Surrogate-model predictions for real and hypothetical materials

Calculations on Y2W2Ge2C (C2/m) with ML-r²SCAN yield a mean linear CTE at 300 K of 7 ppm/K.

With ML-r2SCAN+rVV10, quasi-harmonic to first order, we obtain for AsN6 (P6/mmm) an αV/3 at 300 K (r2SCAN) of 31 ppm/K.

Calculations on the cobalt manganese boride Co2MnB (Fm-3m) with ML-r2SCAN, quasi-harmonic to first order yield an αV/3 at 300 K (r2SCAN) of 10 ppm/K.

With ML-r²SCAN, we obtain for the nickel sulfide Ni3S (Cmcm) a mean linear CTE at 300 K of 13 ppm/K.

Calculations on Y2GeO5 (P21/c) with ML-r²SCAN yield a mean linear CTE at 300 K of 7 ppm/K.

With ML-r2SCAN+rVV10, quasi-harmonic to first order, we obtain for Ga5Al3ScZr10Mg5 (P-62m) an αV/3 at 300 K (r2SCAN) of 9 ppm/K.

With ML-r2SCAN, quasi-harmonic to first order, we obtain for ZrTiPd6 (P4/mmm) an αV/3 at 300 K (r2SCAN) of 11 ppm/K.

Calculations on LiAlSe2 (I-42d) with ML-r2SCAN+rVV10, quasi-harmonic to first order yield an αV/3 at 300 K (r2SCAN) of 10 ppm/K.